Estimated by a model fitted to DFT

At the ML-estimated r²SCAN+rVV10 level, cubic LaNi₂ (110) on CsCl-type TiTc (110) shows a work of separation of 3.53 J/m^2.
According to ML-estimated r²SCAN+rVV10, cubic lithium sulfide (110) on hexagonal lead iodide (0001) [4H polytype] has a work of separation of 0.21 J/m^2.